Crystal	Symmetry	System	Theory	Remark	Transition level above valence band (+1/0) [eV]
SbRhSe	P2_13	Hg_Se defect	ML-r²SCAN with HSE06 band edges	further charges may be stable	0.29